## BaSrPt2S6 (Pmmn)
ML-r²SCAN results
bulk modulus: 50.5 GPa

## NaH (Fm-3m)
ML-r²SCAN results
electron effective mass: 0.46 electron masses

## NiCaGe (P-62m)
ML-r²SCAN results
plasma frequency: 3.79 eV

## Pm-3m BaZrO3(110) on P63/mmc GaS(0001)
ML-r²SCAN+rVV10 results
remark: this method failed a lab check
work of separation: 0.31 J/m²

## CaPd4Ag8 (I4/mmm)
ML-r²SCAN, from the Fermi surface results
mean plasma frequency: 5.41 eV

## LaCo2As3(010) surface (Pmmn)
ML-r²SCAN+rVV10 results
surface energy: 1.15 J/m²

## HfMnBiBO6 (P2_1)
ML-r²SCAN+U results
remark: without LO-TO splitting
highest zone-center phonon: 1170 cm⁻¹

## P4/nmm SnO(001)/Fm-3m AgCl(100)
ML-r²SCAN+rVV10 results
remark: this method failed a lab check
work of separation: 0.59 J/m²

## MgTiAlIn2Bi5 (I4/mmm)
ML-r²SCAN+rVV10 results
plasma frequency: 3.96 eV

## amorphous 30.7Al2O3-39.2SiO2-15.7TiO2-14.4BaO (mol%)
ML-r²SCAN with HSE06's shift results
remark: a learned potential made the glass; this method failed a lab check
predicted Tauc gap: 4.64 eV

## BaB2S4(001) surface (P2_1/c), from the bulk band edges
ML-HSE06 results
ionization energy: 5.97 eV

## Gd2FeRhO6(11-2) surface (P2_1/c)
ML-r²SCAN results
surface energy: 1.55 J/m²

## La3Sn7 on 6H-SiC(0001)
ML-r²SCAN results
interface energy: 1.53 J/m²

## ZrAuZn (P6_3/mmc)
ML-r²SCAN results
formation energy: -0.52 eV per atom

## a-Ge34Ga7Se59
ML-r²SCAN+D3 results
remark: a learned potential made the glass
predicted gap without tail states: 1.66 eV

## hafnium metal (Hf) (P6/mmm), single germanium impurity atom
ML-r²SCAN results
heat of solution from its element: -0.61 eV